BaCuSeF (101) surface [P4/nmm, no. 129]; ML-DFT (r2SCAN); occupied surface-state energy relative to the VBM 0.156 eV
CaTi2O4 (110) surface [I41/a, no. 88]; ML-r2SCAN+U; occupied surface-state energy relative to the VBM 0.269 eV
YP3O9 [P3m1], (10-11) surface; ML-DFT (r2SCAN); occupied surface-state energy relative to the VBM 2.32 eV
LaBiV2O8 [C2/m], (10-2) surface; ML-DFT (r2SCAN); occupied surface-state energy relative to the VBM 0.239 eV
Ba6Fe6Ge3P2O27 (100) surface [P21/c, no. 14]; ML-DFT (r2SCAN); occupied surface-state energy relative to the VBM 0.199 eV
MgIrF6 (10-10) surface [R-3, no. 148]; ML-DFT (r2SCAN); occupied surface-state energy relative to the VBM 0.226 eV
Ba3Ga2As4 (101) surface [Pnma, no. 62]; ML-r2SCAN+rVV10; occupied surface-state energy relative to the VBM 0.146 eV
copper metaphosphate (100) surface [P21/c, no. 14]; ML-DFT (r2SCAN); occupied surface-state energy relative to the VBM 0.199 eV
Bi2B8O15 [P-1], (100) surface; ML-DFT (r2SCAN); occupied surface-state energy relative to the VBM 0.398 eV
Be3Hf2ZrN6 (10-1) surface [C2/m, no. 12]; ML-DFT (r2SCAN); occupied surface-state energy relative to the VBM 0.149 eV
SrNbF7 [P21/m], (10-1) surface; ML-DFT (r2SCAN); occupied surface-state energy relative to the VBM 0.376 eV
Ra2CePdO6 [Fm-3m], (331) surface; ML-r2SCAN+U; occupied surface-state energy relative to the VBM 0.378 eV